Surrogate-model predictions

Q: What does estimated r²SCAN+rVV10 give for a cubic Ag(110)/trigonal SnS2(0001) stack (remark: this method failed a lab check: work of separation)?
A: The ideal work of separation (W_sep) is 0.91 J/m2.

Q: What does estimated r²SCAN+rVV10 give for a tetragonal ZrO2(100)/tetragonal Ca2ZnN2(001) stack?
A: The ideal work of separation (W_sep) is 1.95 J/m2.

Q: What does estimated r²SCAN+rVV10 give for a tetragonal ZrH2(112)/tetragonal HfO2(001) stack (remark: this method failed a lab check: work of separation)?
A: The ideal work of separation (W_sep) is 1.66 J/m2.

Task: estimate the estimated r²SCAN+rVV10 result for a cubic NiAl(110)/tetragonal Ta2Se(001) stack.
Answer: ideal work of separation (W_sep) 0.59 J/m2

Q: What does estimated r²SCAN+rVV10 give for Pm-3m PdCu3(111) on P63/mmc Sr(10-11)?
A: The ideal work of separation (W_sep) is 2.21 J/m2.

Q: What does estimated r²SCAN+rVV10 give for N-terminated Ti3AlN(111) (antiperovskite structure) with a Cd(0001) overlayer (remark: this method has passed no lab check, and failed one on pairs that react)?
A: The separation work is 1.5 J/m2.

Task: estimate the estimated r²SCAN+rVV10 result for a tetragonal Pa(110)/cubic SiGe(110) stack (remark: this method failed a lab check: work of separation).
Answer: ideal work of separation (W_sep) 2.99 J/m2

Q: What does estimated r²SCAN+rVV10 give for a cubic HfMo2(110)/cubic CsF(110) stack (remark: this method failed a lab check: work of separation)?
A: The ideal work of separation (W_sep) is 0.94 J/m2.

Task: estimate the estimated r²SCAN+rVV10 result for a cubic Ir(100)/tetragonal Hf2Si(211) stack.
Answer: ideal work of separation (W_sep) 6.15 J/m2

Task: estimate the estimated r²SCAN+rVV10 result for a cubic PrCd(110)/rhombohedral LaAlO3(10-14) stack (remark: this method failed a lab check: work of separation).
Answer: ideal work of separation (W_sep) 1.74 J/m2

Task: estimate the estimated r²SCAN+rVV10 result for Ni2Si(210) (Co2Si structure) with an Y(0001) overlayer (remark: this method has passed no lab check, and failed one on pairs that react).
Answer: separation work 3.53 J/m2

Task: estimate the estimated r²SCAN+rVV10 result for a tetragonal InGaAs2(112) [zincblende (110)]/orthorhombic LaYO3(100) stack.
Answer: ideal work of separation (W_sep) 1.25 J/m2

Task: estimate the estimated r²SCAN+rVV10 result for P6422 TaSi2(10-11) on Pnma TlAgTe(100) (remark: this method failed a lab check: work of separation).
Answer: ideal work of separation (W_sep) 1.14 J/m2

Q: What does estimated r²SCAN+rVV10 give for a rhombohedral Y2C(0001)/trigonal BaMg2Sb2(0001) stack (remark: this method failed a lab check: work of separation)?
A: The ideal work of separation (W_sep) is 1.32 J/m2.

Q: What does estimated r²SCAN+rVV10 give for a cubic Ag(111)/trigonal Mg4Ta2O9(0001) stack (remark: this method failed a lab check: work of separation)?
A: The ideal work of separation (W_sep) is 0.8 J/m2.

Task: estimate the estimated r²SCAN+rVV10 result for a cubic LaCd(100)/tetragonal TaNi2(112) stack.
Answer: ideal work of separation (W_sep) 3.37 J/m2

Q: What does estimated r²SCAN+rVV10 give for an orthorhombic SrNbO3(010)/cubic NbIr3(100) stack?
A: The ideal work of separation (W_sep) is 4.14 J/m2.

Task: estimate the estimated r²SCAN+rVV10 result for a hexagonal Ti3Al(20-21)/rhombohedral CaSnF6(01-12) stack (remark: this method failed a lab check: work of separation).
Answer: ideal work of separation (W_sep) 2.58 J/m2

Task: estimate the estimated r²SCAN+rVV10 result for a tetragonal TaNi2(001)/orthorhombic SrRuO3(010) stack.
Answer: ideal work of separation (W_sep) 3.45 J/m2

Task: estimate the estimated r²SCAN+rVV10 result for PbWO4(101) (scheelite structure) with a Re(0001) overlayer (remark: this method failed a lab check: a work of adhesion's change between two substrates).
Answer: separation work 0.81 J/m2

Task: estimate the estimated r²SCAN+rVV10 result for Pm-3m ZrIr3(100) on Fd-3m LaPt2(110).
Answer: ideal work of separation (W_sep) 3.72 J/m2

Q: What does estimated r²SCAN+rVV10 give for a rhombohedral CaPtF6(01-12)/monoclinic ScAl3N4(010) [wurtzite (11-20)] stack?
A: The ideal work of separation (W_sep) is 2 J/m2.

Task: estimate the estimated r²SCAN+rVV10 result for a cubic LaPb3(111)/cubic AgBr(111) stack (remark: this method failed a lab check: work of separation).
Answer: ideal work of separation (W_sep) 0.9 J/m2

Q: What does estimated r²SCAN+rVV10 give for a cubic ScAl3(100)/cubic VFeSb(100) stack (remark: this method failed a lab check: work of separation)?
A: The ideal work of separation (W_sep) is 3.21 J/m2.

Task: estimate the estimated r²SCAN+rVV10 result for C2/m TiO(20-1) on I213 Hg3S2Cl2(100) (remark: this method failed a lab check: work of separation).
Answer: ideal work of separation (W_sep) 2.06 J/m2

Task: estimate the estimated r²SCAN+rVV10 result for Pm-3m SrTiO3(100) on I-42m Cu2CdSnTe4(001).
Answer: ideal work of separation (W_sep) 0.62 J/m2

Q: What does estimated r²SCAN+rVV10 give for P63/mmc Re(0001) on Pcca BiGaO3(010) (remark: this method failed a lab check: work of separation)?
A: The ideal work of separation (W_sep) is 0.79 J/m2.

Q: What does estimated r²SCAN+rVV10 give for Fm-3m PbS(110) on I-42d CuGaTe2(110)?
A: The ideal work of separation (W_sep) is 0.83 J/m2.

Task: estimate the estimated r²SCAN+rVV10 result for a rhombohedral NaInSe2(10-14)/monoclinic GdNbO4(010) stack.
Answer: ideal work of separation (W_sep) 0.41 J/m2

Q: What does estimated r²SCAN+rVV10 give for a W(110) (Im-3m)/monoclinic Ni5Ge3(110) stack?
A: The ideal work of separation (W_sep) is 4.28 J/m2.

Task: estimate the estimated r²SCAN+rVV10 result for a rhombohedral Bi3Se4(0001)/hexagonal Ti5Si3(0001) stack.
Answer: ideal work of separation (W_sep) 3.01 J/m2

Task: estimate the estimated r²SCAN+rVV10 result for Cu(111) on Si-ended Ti3SiC2(0001) (312 MAX structure) (remark: this method has passed no lab check, and failed one on pairs that react).
Answer: separation work 3.37 J/m2